Learned estimates of DFT results for materials that may not exist (not first-principles results).

[ML-r²SCAN] GaLaO4 (P2/c): effective mass of the electron polaron = 2.38 m0
[ML-r²SCAN] Ca2O4Sn (Imma): effective mass of the electron polaron = 0.52 m0